Surrogate-model predictions

We ran surrogate HSE06 on Ba substituting for Al paired with a Ga atom occupying an Al site in θ-Al2O3 (remark: shallow levels aren't counted) and found that its 0/-1 thermodynamic level (from VBM) is 1.66 eV. When Ca on the Ga sublattice immediately neighbouring substitutional Ga on the O site in crystalline InGaZnO4, with Ga and Zn ordered in rows is calculated with ML-predicted HSE06 (remark: shallow levels aren't counted), the E(+2/0) − E_VBM is 2.37 eV. We ran ML-HSE06 on the Au_Si-Pd_Si complex in silicon (remark: shallow levels aren't counted) and found that its transition level above valence band (-1/-2) is 1.08 eV. When an extra F atom between lattice sites and the Sc_Si substitutional defect side by side in 3C-SiC is calculated with ML-HSE06 (remark: shallow levels aren't counted), the transition level above valence band (+1/0) is 0.35 eV. When one Mn atom in an interstitial position next to a single Na interstitial in A-La2O3 is calculated with ML-estimated HSE06 (remark: shallow levels aren't counted), the ε(+2/+1) referenced to the valence band edge is 3.38 eV. When La occupying one Zr site with Ga substituting for O as its nearest neighbour in monoclinic ZrO2 is calculated with estimated HSE06 (remark: shallow levels aren't counted), the -2/-3 thermodynamic level (from VBM) is 4.4 eV. We ran surrogate HSE06 on the Br_As-Ta_Ga complex in ZB GaAs (remark: shallow levels aren't counted) and found that its +3/+2 level relative to the VBM is 0.03 eV. When the Mg-on-C substitution immediately neighbouring an extra Ni atom between lattice sites in diamond is calculated with ML-estimated HSE06 (remark: shallow levels aren't counted), the location of ε(+2/+1) above the valence band edge is 0.18 eV. When the Zr_Ga-F_i pair in wurtzite GaN (P63mc) is calculated with surrogate HSE06 (remark: shallow levels aren't counted), the thermodynamic charge transition level (+2/+1) from the valence band is 0.22 eV. We ran ML-predicted HSE06 on the nearest-neighbour configuration of Sb on the Be sublattice and the Be_i defect in wurtzite BeO (remark: shallow levels aren't counted) and found that its transition level above valence band (-2/-3) is 8.98 eV. When an interstitial O atom immediately neighbouring Nb on the Si sublattice in β-Si3N4 is calculated with estimated HSE06 (remark: shallow levels aren't counted), the -2/-3 thermodynamic level (from VBM) is 5.18 eV. When Ti on Mo's site next to interstitial Cl in 2H-MoS2 (P63/mmc) is calculated with surrogate HSE06 (remark: shallow levels aren't counted), the E(0/-1) − E_VBM is 0.23 eV. When scandium replacing a silicon atom paired with a Se_O substitution in α-quartz SiO2 is calculated with ML-predicted HSE06 (remark: shallow levels aren't counted), the +2/+1 thermodynamic level (from VBM) is 1.29 eV. When the In_Zr-Hf_i complex in Hf0.5Zr0.5O2 in hafnia's polar orthorhombic form, with Hf and Zr in alternate (001) planes is calculated with ML-HSE06 (remark: shallow levels aren't counted), the (+3/+2) level measured from the valence band maximum is 3.97 eV. We ran ML-estimated HSE06 on one Mo atom in place of a host In atom with the S-on-P substitution as its nearest neighbour in zinc-blende InP (F-43m) (remark: shallow levels aren't counted) and found that its energy of the +1/0 transition above the valence band top is 0.94 eV. When Cl on O's site next to interstitial vanadium (V, which isn't a vacancy) in cubic Y2O3 (Ia-3) is calculated with ML-estimated hybrid DFT (HSE06) (remark: shallow levels aren't counted), the (-1/-2) double acceptor level above the valence band is 5.49 eV.